| compound | space group | case | method | remark | result |
|---|---|---|---|---|---|
| Bi2Se2S | R3m | Ce on Bi's site | ML-HSE | further charges may be stable | transition level above valence band (+1/0) 0.44 eV |
| orthorhombic ZrLaS3 | Pnma | - | ML-r²SCAN | - | shear modulus 39.6 GPa |
| rhombohedral AlGa2Mg4La | R-3m | - | ML-r²SCAN | - | shear modulus 33.2 GPa |
| amorphous 63.2Nb2O5–29.1ZrO2–7.7Ta2O5 (mol%) | - | - | ML-r2SCAN+rVV10 | a learned potential made the glass | Young's modulus 77 GPa |